Output of a DFT surrogate for real and hypothetical materials (not first-principles results):

With ML-DFT-r2SCAN, we obtain for BiCa9PbCuNi4Si8O32 [P1] a lead of parallel spins over the best other order of -3 meV per magnetic atom.

With ML-r2SCAN+rVV10, we obtain for amorphous Si65Zr20Na15 oxide (remark: a learned potential made the glass) a mean coordination of the cations of 4.56.